Surrogate-model predictions (not calculations):

1. Fm-3m LiBr(100) grown on Pnma GeSe(001): ML-r²SCAN+rVV10 with HSE06 band edges VBO (LiBr relative to GeSe) -2.09 eV
2. F-43m ZnTe(110) grown on Pnma YScO₃(001): ML-r²SCAN+rVV10 with HSE06 band edges VBO (ZnTe relative to YScO₃) 2.10 eV
3. P63/mmc BaAgP(0001) on P-3m1 CaMg2N2(10-11), fit 2: ML-r²SCAN+rVV10 with HSE06 band edges VBO (BaAgP relative to CaMg₂N₂) 1.40 eV
4. Fm-3m KF(100) grown on Fm-3m KBr(100): ML-r²SCAN+rVV10 with HSE06 band edges VBO (KF relative to KBr) -1.84 eV
5. Pmmm KAuO2(011) on Pnnm InS(100): ML-r²SCAN+rVV10 with HSE06 band edges VBO (KAuO₂ relative to InS) -0.04 eV
6. Fm-3m NaCl(110) on F-43m BN(110): ML-r²SCAN+rVV10 with HSE06 band edges VBO (NaCl relative to BN) -0.86 eV
7. P6₃/mmc CuScO₂(11-20) grown on I4/mmm Ca₄As₂O(001): ML-r²SCAN+rVV10 with HSE06 band edges VBO (CuScO₂ relative to Ca₄As₂O) -1.75 eV
8. Pnnm PtO₂(110) grown on I-42d AgAlSe₂(101): ML-r²SCAN+rVV10 with HSE06 band edges VBO (PtO₂ relative to AgAlSe₂) -0.64 eV